Cu(111) on TiO2(001) (brookite structure) was studied in ML-r²SCAN+rVV10 with HSE06 band edges, where its electron Schottky barrier equals 0.55 eV.

Within ML-r²SCAN+rVV10 with HSE06 band edges, TiAl(101) on MgF2(110) (rutile structure) is found to have an electron Schottky barrier of 2.45 eV.

NiAl(110) on a CaSnO₃(001) (orthorhombic perovskite structure) substrate was studied in ML-r²SCAN+rVV10 with HSE06 band edges, where its electron Schottky barrier equals 0.45 eV.

NiAl(110) on an Y₂Si₂O₇(110) (thortveitite structure) substrate was studied in ML-r²SCAN+rVV10 with HSE06 band edges, where its electron Schottky barrier equals 2.29 eV.

Sb(0001) on a MgO(001) (rock salt structure) substrate was studied in ML-r²SCAN+rVV10 with HSE06 band edges, where its electron Schottky barrier equals 4.48 eV.

La(001) on a LaOCl(001) (matlockite structure) substrate was studied in ML-r²SCAN+rVV10 with HSE06 band edges, where its electron Schottky barrier equals 0.68 eV.

AgMg(110) on ZnAl2O4(001) (spinel structure) was studied in ML-r²SCAN+rVV10 with HSE06 band edges, where its electron Schottky barrier equals 1.72 eV.

Cd(0001) on a LiF(001) (rock salt structure) substrate was studied in ML-r²SCAN+rVV10 with HSE06 band edges, where its electron Schottky barrier equals 5.93 eV.

Within ML-r²SCAN+rVV10 with HSE06 band edges, Os(0001) on a SnO2-terminated BaSnO₃(001) (cubic perovskite structure) substrate is found to have an electron Schottky barrier of 0.02 eV.

Within ML-r²SCAN+rVV10 with HSE06 band edges, CuPd(110) on SrMoO4(112) (scheelite structure) is found to have an electron Schottky barrier of 1.37 eV.

Within ML-r²SCAN+rVV10 with HSE06 band edges, Sb(0001) on a Sr₂TiO₄(001) (K2NiF4 structure) substrate is found to have an electron Schottky barrier of 2.38 eV.

Within ML-r²SCAN+rVV10 with HSE06 band edges, Pt(111) on KCl(110) (rock salt structure) is found to have an electron Schottky barrier of 3.48 eV.

Zn(0001) on an YTaO₄(010) (M′-fergusonite structure) substrate was studied in ML-r²SCAN+rVV10 with HSE06 band edges, where its electron Schottky barrier equals 1.04 eV.

Within ML-r²SCAN+rVV10 with HSE06 band edges, Al(001) on a ScPO₄(100) (zircon structure) substrate is found to have an electron Schottky barrier of 1.63 eV.

Within ML-r²SCAN+rVV10 with HSE06 band edges, Cu(001) on a Ta₃N₅(011) (pseudobrookite structure) substrate is found to have an electron Schottky barrier of 0.12 eV.

Mo(110) on GaN(10−10) (wurtzite structure) was studied in ML-r²SCAN+rVV10 with HSE06 band edges, where its electron Schottky barrier equals 1.13 eV.

Within ML-r²SCAN+rVV10 with HSE06 band edges, Os(0001) on NaTaO3(001) (orthorhombic perovskite structure) is found to have an electron Schottky barrier of 0.59 eV.

Sn(100) on a Ca-terminated CaZrO₃(010) (orthorhombic perovskite structure) substrate was studied in ML-r²SCAN+rVV10 with HSE06 band edges, where its electron Schottky barrier equals 1.70 eV.

Bi(0001) on a NaF(001) (rock salt structure) substrate was studied in ML-r²SCAN+rVV10 with HSE06 band edges, where its electron Schottky barrier equals 4.43 eV.

Within ML-r²SCAN+rVV10 with HSE06 band edges, CoAl(110) on a BaF₂(111) (fluorite structure) substrate is found to have an electron Schottky barrier of 3.04 eV.

Y(0001) on a CaMoO₄(001) (scheelite structure) substrate was studied in ML-r²SCAN+rVV10 with HSE06 band edges, where its electron Schottky barrier equals 0.50 eV.

Within ML-r²SCAN+rVV10 with HSE06 band edges, Os(0001) on a HfGeO₄(001) (scheelite structure) substrate is found to have an electron Schottky barrier of 2.32 eV.

Within ML-r²SCAN+rVV10 with HSE06 band edges, Ir(001) on an AlF₃(101̄0) (rhombohedral trifluoride structure) substrate is found to have an electron Schottky barrier of 3.37 eV.

Y(0001) on a ZnO(112̄0) (wurtzite structure) substrate was studied in ML-r²SCAN+rVV10 with HSE06 band edges, where its electron Schottky barrier equals -0.24 eV.

Within ML-r²SCAN+rVV10 with HSE06 band edges, Pd(111) on ScN(001) (rock salt structure) is found to have an electron Schottky barrier of 0.20 eV.

Within ML-r²SCAN+rVV10 with HSE06 band edges, Ca(111) on a Li₂CO₃(001) (zabuyelite structure) substrate is found to have an electron Schottky barrier of 1.54 eV.

Within ML-r²SCAN+rVV10 with HSE06 band edges, Au(001) on a Nb₂O₅(100) (B-type pentoxide structure) substrate is found to have an electron Schottky barrier of 0.42 eV.

CuAu(101) on LaOBr(001) (matlockite structure) was studied in ML-r²SCAN+rVV10 with HSE06 band edges, where its electron Schottky barrier equals 1.77 eV.

Within ML-r²SCAN+rVV10 with HSE06 band edges, Zn(0001) on a MgO(001) (rock salt structure) substrate is found to have an electron Schottky barrier of 3.57 eV.

Within ML-r²SCAN+rVV10 with HSE06 band edges, Ag(111) on a Si-terminated La₂SiO₅(010) (X1 oxyorthosilicate structure) substrate is found to have an electron Schottky barrier of 2.43 eV.

Na(110) on an Al₂O₃(112̄0) (corundum structure) substrate was studied in ML-r²SCAN+rVV10 with HSE06 band edges, where its electron Schottky barrier equals 2.29 eV.